Surrogate-model predictions

We ran ML-predicted r2SCAN+rVV10 on V2B3(111) (Cmcm) on ZrTe3(001) (P21/m) and found that its work of separation is 1 J/m².
We ran ML-predicted r2SCAN+rVV10 on a film of Cr(110) on antifluorite-type Li2O(110) (remark: this method failed a lab check: a work of adhesion's change between two substrates) and found that its work of separation is 1.7 J/m².
When Ta(111) (Im-3m) on RbErO2(0001) (R-3m) is calculated with ML-predicted r2SCAN+rVV10 (remark: this method failed a lab check: work of separation), the work of separation is 0.4 J/m².
We ran ML-predicted r2SCAN+rVV10 on ScRh3(110) (Pm-3m) on ErNiSb(110) (F-43m) (remark: this method failed a lab check: work of separation) and found that its work of separation is 3.3 J/m².
When F-43m GaP(110) on Imma Ca3GeO(121) is calculated with ML-predicted r2SCAN+rVV10, the work of separation is 1.2 J/m².
We ran ML-predicted r2SCAN+rVV10 on I41/amd ScPO4(110) on P2/c GdTaO4(010) and found that its work of separation is 1.1 J/m².
When MgAu(100) (Pm-3m) on TaN(11-20) (P-62m) is calculated with ML-predicted r2SCAN+rVV10, the work of separation is 2.4 J/m².
We ran ML-predicted r2SCAN+rVV10 on CrB4(101) (Pnnm) on Er(10-10) (P63/mmc) and found that its work of separation is 3.9 J/m².
When TaAs(101) (I41md) on SrAs(10-10) (P-62m) is calculated with ML-predicted r2SCAN+rVV10 (remark: this method failed a lab check: work of separation), the work of separation is 1.7 J/m².
We ran ML-predicted r2SCAN+rVV10 on P63/mmc Li3P(0001) on I41/amd CaCrO4(100) and found that its work of separation is 0.8 J/m².
We ran ML-predicted r2SCAN+rVV10 on YH2(110) (Fm-3m) on PdS(101) (P42/m) (remark: this method failed a lab check: work of separation) and found that its work of separation is 2.9 J/m².
We ran ML-predicted r2SCAN+rVV10 on Ca(111) (Fm-3m) on Ti6O(10-10) (P-31c) and found that its work of separation is 1.9 J/m².
We ran ML-predicted r2SCAN+rVV10 on HfW2(111) (Fd-3m) on RbCl(100) (Fm-3m) (remark: this method failed a lab check: work of separation) and found that its work of separation is 0.7 J/m².
We ran ML-predicted r2SCAN+rVV10 on RuAl(110) on B-ended AlB2(0001) (aluminium diboride structure) (remark: this method has passed no lab check, and failed one on pairs that react) and found that its work of separation is 4.1 J/m².
When a film of Ca(111) on ilmenite-type ZnTiO3(10−14) is calculated with ML-predicted r2SCAN+rVV10 (remark: this method failed a lab check: a work of adhesion's change between two substrates), the work of separation is 1.9 J/m².
We ran ML-predicted r2SCAN+rVV10 on Ni3Si(111) (Pm-3m) on CuS(0001) (P63/mmc) and found that its work of separation is 2 J/m².
We ran ML-predicted r2SCAN+rVV10 on SrF2(110) (Fm-3m) on SrTiO3(100) (Pm-3m) and found that its work of separation is 1.3 J/m².
When P2/c InNbO4(010) on Fm-3m K2SnCl6(100) is calculated with ML-predicted r2SCAN+rVV10, the work of separation is 0.4 J/m².
When Cmcm BaPd(111) on P63/mmc InGaO3(10-10) is calculated with ML-predicted r2SCAN+rVV10 (remark: this method failed a lab check: work of separation), the work of separation is 1.6 J/m².
When CuZn(110) on SiO2(110) (rutile structure) is calculated with ML-predicted r2SCAN+rVV10 (remark: this method failed a lab check: a work of adhesion's change between two substrates), the work of separation is 0.6 J/m².
When CaSnO3(10-14) (R-3) on Ba3As2O8(01-12) (R-3m) is calculated with ML-predicted r2SCAN+rVV10, the work of separation is 1.1 J/m².
We ran ML-predicted r2SCAN+rVV10 on I4/mmm WSi2(101) on R-3m KSmS2(0001) (remark: this method failed a lab check: work of separation) and found that its work of separation is 0.3 J/m².
We ran ML-predicted r2SCAN+rVV10 on CdSe(110) (F-43m) on CuGaSe2(101) (I-42d) and found that its work of separation is 0.6 J/m².
When HfZrO4(001) (P21) [ferroelectric hafnia (100)] on ZnTe(110) (F-43m) is calculated with ML-predicted r2SCAN+rVV10, the work of separation is 0.4 J/m².